Values estimated by a neural network for known or invented materials

crystal, theory, remark, result
β-AlGaO₃/β-Al₁.₅In₀.₂₅Ga₀.₂₅O₃ heterojunction grown on β-Al₀.₅Ga₁.₅O₃(010), an ML model of a dielectric-dependent hybrid + SOC, this method failed a lab check, valence-band offset (β-AlGaO₃ minus β-Al₁.₅In₀.₂₅Ga₀.₂₅O₃) 0.19 eV
K₀.₅Na₀.₅SbO₃/KNbO₃ heterojunction grown on PrScO₃(001), an ML model of a dielectric-dependent hybrid + SOC, this method failed a lab check, valence-band offset (K₀.₅Na₀.₅SbO₃ minus KNbO₃) -0.43 eV
La0.5Y0.5Al0.5Sc0.5O3/CaZrO3 on LSAT(001), an ML model of a dielectric-dependent hybrid + SOC, this method failed a lab check, valence-band offset (La₀.₅Y₀.₅Al₀.₅Sc₀.₅O₃ minus CaZrO₃) 0.34 eV
NaSbO3/Y0.5Bi0.5ScO3 on SrTiO3(001), an ML model of a dielectric-dependent hybrid + SOC, this method failed a lab check, valence-band offset (NaSbO₃ minus Y₀.₅Bi₀.₅ScO₃) -1.80 eV
PbZr₀.₇₅Ti₀.₂₅O₃/Ba₀.₅Sr₀.₅TiO₃ heterojunction grown on PbSnO₃(001), an ML model of a dielectric-dependent hybrid + SOC, this method failed a lab check, valence-band offset (PbZr₀.₇₅Ti₀.₂₅O₃ minus Ba₀.₅Sr₀.₅TiO₃) 0.52 eV
β-Al₀.₇₅In₀.₅Ga₀.₇₅O₃/β-Al₀.₇₅Ga₁.₂₅O₃ heterojunction grown on β-Al₀.₅Ga₁.₅O₃(−201), an ML model of a dielectric-dependent hybrid + SOC, this method failed a lab check, valence-band offset (β-Al₀.₇₅In₀.₅Ga₀.₇₅O₃ minus β-Al₀.₇₅Ga₁.₂₅O₃) 0.47 eV
SrZrO₃/PbZr₀.₇₅Ti₀.₂₅O₃ heterojunction grown on SrTiO₃(001), an ML model of a dielectric-dependent hybrid + SOC, this method failed a lab check, valence-band offset (SrZrO₃ minus PbZr₀.₇₅Ti₀.₂₅O₃) -1.36 eV
NaNbO₃/NaTa₀.₂₅Sb₀.₇₅O₃ heterojunction grown on PrScO₃(001), an ML model of a dielectric-dependent hybrid + SOC, this method failed a lab check, valence-band offset (NaNbO₃ minus NaTa₀.₂₅Sb₀.₇₅O₃) 0.54 eV
LaInO₃/AgTaO₃ heterojunction grown on KTaO₃(001), an ML model of a dielectric-dependent hybrid + SOC, this method failed a lab check, valence-band offset (LaInO₃ minus AgTaO₃) -0.39 eV
SrZr0.5Ti0.5O3/BiInO3 on PbHfO3(001), an ML model of a dielectric-dependent hybrid + SOC, this method failed a lab check, valence-band offset (SrZr₀.₅Ti₀.₅O₃ minus BiInO₃) -0.84 eV
β-Al₁.₅Ga₀.₅O₃/β-Al₀.₇₅Ga₁.₂₅O₃ heterojunction grown on β-Al₀.₇₅In₀.₂₅GaO₃(010), an ML model of a dielectric-dependent hybrid + SOC, this method failed a lab check, valence-band offset (β-Al₁.₅Ga₀.₅O₃ minus β-Al₀.₇₅Ga₁.₂₅O₃) -0.17 eV
SrSnO₃/SrGeO₃ heterojunction grown on SrTiO₃(001), an ML model of a dielectric-dependent hybrid + SOC, this method failed a lab check, valence-band offset (SrSnO₃ minus SrGeO₃) -0.80 eV
LaAlO3/PbTi0.75Ge0.25O3 on LSAT(001), an ML model of a dielectric-dependent hybrid + SOC, this method failed a lab check, valence-band offset (LaAlO₃ minus PbTi₀.₇₅Ge₀.₂₅O₃) -1.22 eV
β-Al0.25Ga1.75O3/β-Al1.25In0.25Ga0.5O3 on β-Al0.75In0.5Ga0.75O3(010), an ML model of a dielectric-dependent hybrid + SOC, this method failed a lab check, valence-band offset (β-Al₀.₂₅Ga₁.₇₅O₃ minus β-Al₁.₂₅In₀.₂₅Ga₀.₅O₃) 0.20 eV
PbHf₀.₅Ge₀.₅O₃/LaLuO₃ heterojunction grown on KNbO₃(001), an ML model of a dielectric-dependent hybrid + SOC, this method failed a lab check, valence-band offset (PbHf₀.₅Ge₀.₅O₃ minus LaLuO₃) 0.10 eV
β-AlIn₀.₂₅Ga₀.₇₅O₃/β-AlIn₀.₅Ga₀.₅O₃ heterojunction grown on β-Ga₂O₃(010), an ML model of a dielectric-dependent hybrid + SOC, this method failed a lab check, valence-band offset (β-AlIn₀.₂₅Ga₀.₇₅O₃ minus β-AlIn₀.₅Ga₀.₅O₃) -0.03 eV
LaAl₀.₂₅Lu₀.₇₅O₃/BaZr₀.₇₅Ti₀.₂₅O₃ heterojunction grown on BiAl₀.₂₅Sc₀.₇₅O₃(001), an ML model of a dielectric-dependent hybrid + SOC, this method failed a lab check, valence-band offset (LaAl₀.₂₅Lu₀.₇₅O₃ minus BaZr₀.₇₅Ti₀.₂₅O₃) 0.78 eV
β-Al₁.₅Ga₀.₅O₃/β-AlGaO₃ heterojunction grown on β-Al₀.₅Ga₁.₅O₃(010), an ML model of a dielectric-dependent hybrid + SOC, this method failed a lab check, valence-band offset (β-Al₁.₅Ga₀.₅O₃ minus β-AlGaO₃) -0.13 eV
BaZr₀.₂₅Ti₀.₇₅O₃/Sr₀.₅Pb₀.₅ZrO₃ heterojunction grown on Sr₀.₅Pb₀.₅Sn₀.₇₅Ti₀.₂₅O₃(001), an ML model of a dielectric-dependent hybrid + SOC, this method failed a lab check, valence-band offset (BaZr₀.₂₅Ti₀.₇₅O₃ minus Sr₀.₅Pb₀.₅ZrO₃) -0.89 eV
Y₀.₅Bi₀.₅GaO₃/NaSbO₃ heterojunction grown on NiZrO₃(001), an ML model of a dielectric-dependent hybrid + SOC, this method failed a lab check, valence-band offset (Y₀.₅Bi₀.₅GaO₃ minus NaSbO₃) 1.47 eV
NaTaO₃/SrSn₀.₅Ti₀.₅O₃ heterojunction grown on NaSbO₃(001), an ML model of a dielectric-dependent hybrid + SOC, this method failed a lab check, valence-band offset (NaTaO₃ minus SrSn₀.₅Ti₀.₅O₃) -0.06 eV
SrGeO₃/K₀.₅Na₀.₅SbO₃ heterojunction grown on La₀.₅Y₀.₅LuO₃(001), an ML model of a dielectric-dependent hybrid + SOC, this method failed a lab check, valence-band offset (SrGeO₃ minus K₀.₅Na₀.₅SbO₃) 0.62 eV
K₀.₅Ag₀.₅NbO₃/SrTiO₃ heterojunction grown on La₀.₅Y₀.₅Ga₀.₂₅Sc₀.₇₅O₃(001), an ML model of a dielectric-dependent hybrid + SOC, this method failed a lab check, valence-band offset (K₀.₅Ag₀.₅NbO₃ minus SrTiO₃) 0.13 eV
β-Al₀.₇₅Ga₁.₂₅O₃/β-Al₀.₇₅In₀.₂₅GaO₃ heterojunction grown on β-AlGaO₃(001), an ML model of a dielectric-dependent hybrid + SOC, this method failed a lab check, valence-band offset (β-Al₀.₇₅Ga₁.₂₅O₃ minus β-Al₀.₇₅In₀.₂₅GaO₃) -0.09 eV
BaSnO₃/BaZr₀.₅Sn₀.₅O₃ heterojunction grown on Ba₀.₅Sr₀.₅HfO₃(001), an ML model of a dielectric-dependent hybrid + SOC, this method failed a lab check, valence-band offset (BaSnO₃ minus BaZr₀.₅Sn₀.₅O₃) -0.01 eV
KNbO₃/AgNbO₃ heterojunction grown on SrTiO₃(001), an ML model of a dielectric-dependent hybrid + SOC, this method failed a lab check, valence-band offset (KNbO₃ minus AgNbO₃) -0.87 eV
Sr₀.₅Pb₀.₅SnO₃/KTaO₃ heterojunction grown on KNbO₃(001), an ML model of a dielectric-dependent hybrid + SOC, this method failed a lab check, valence-band offset (Sr₀.₅Pb₀.₅SnO₃ minus KTaO₃) 0.63 eV
YInO₃/KTa₀.₅Nb₀.₅O₃ heterojunction grown on SrTiO₃(001), an ML model of a dielectric-dependent hybrid + SOC, this method failed a lab check, valence-band offset (YInO₃ minus KTa₀.₅Nb₀.₅O₃) 0.27 eV
Ba₀.₅Pb₀.₅Hf₀.₅Ti₀.₅O₃/LaAl₀.₂₅Sc₀.₇₅O₃ heterojunction grown on K₀.₅Na₀.₅TaO₃(001), an ML model of a dielectric-dependent hybrid + SOC, this method failed a lab check, valence-band offset (Ba₀.₅Pb₀.₅Hf₀.₅Ti₀.₅O₃ minus LaAl₀.₂₅Sc₀.₇₅O₃) 0.66 eV
Sr0.5Pb0.5TiO3/SrSnO3 on K0.5Ag0.5TaO3(001), an ML model of a dielectric-dependent hybrid + SOC, this method failed a lab check, valence-band offset (Sr₀.₅Pb₀.₅TiO₃ minus SrSnO₃) 1.74 eV
KTaO₃/BaZrO₃ heterojunction grown on GdScO₃(001), an ML model of a dielectric-dependent hybrid + SOC, this method failed a lab check, valence-band offset (KTaO₃ minus BaZrO₃) 0.10 eV
β-Al₀.₇₅Ga₁.₂₅O₃/β-AlIn₀.₅Ga₀.₅O₃ heterojunction grown on β-Al₀.₅Ga₁.₅O₃(001), an ML model of a dielectric-dependent hybrid + SOC, this method failed a lab check, valence-band offset (β-Al₀.₇₅Ga₁.₂₅O₃ minus β-AlIn₀.₅Ga₀.₅O₃) -0.19 eV